GaN(101̄0) (wurtzite type) with a Ru(0001) overlayer by ML-r2SCAN+rVV10 with HSE06 band edges => electron barrier 1.47 eV
ZrO₂(110) (polar orthorhombic hafnia structure) with a CuZn(110) overlayer by ML-r2SCAN+rVV10 with HSE06 band edges => electron barrier 2.05 eV
BaO-terminated BaTiO₃(001) (cubic perovskite type) with a Ta(110) overlayer by ML-r2SCAN+rVV10 with HSE06 band edges => electron barrier -0.15 eV
CaSnO₃(001) (orthorhombic perovskite type) with a Mg(0001) overlayer by ML-r2SCAN+rVV10 with HSE06 band edges => electron barrier 0.01 eV
Ca-terminated CaZrO₃(010) (orthorhombic perovskite type) with a Cu₃Au(111) overlayer by ML-r2SCAN+rVV10 with HSE06 band edges => electron barrier 2.28 eV
C(111) (diamond structure) with a Pd(111) overlayer by ML-r2SCAN+rVV10 with HSE06 band edges => electron barrier 3.90 eV
Hf(0001) on Al-ended LiAlO2(101) (γ-LiAlO2 structure) by ML-r2SCAN+rVV10 with HSE06 band edges => electron barrier 2.36 eV
Sr-terminated SrHfO₃(101) (orthorhombic perovskite type) with a Mo(110) overlayer by ML-r2SCAN+rVV10 with HSE06 band edges => electron barrier 1.79 eV